* Mg3Mn2Zn9Cu5 (R-3m): ML-DFT-r2SCAN unscreened plasma frequency 3.8 eV
* Ba2Ru3O9 (I23): ML-DFT-r2SCAN (remark: without LO-TO splitting) ω_max(Γ) 689 cm-1
* junction between β-Al0.5In0.25Ga1.25O3 and β-AlGa0.75In0.25O3 on β-Al1.25In0.25Ga0.5O3(010): an ML model of a dielectric-dependent hybrid + SOC (remark: this method failed a lab check) conduction band offset ΔEc (positive if lower in the first layer) 0.4 eV
* CaY2MgO5 (Pnma): ML-r2SCAN+rVV10 shear modulus G 77 GPa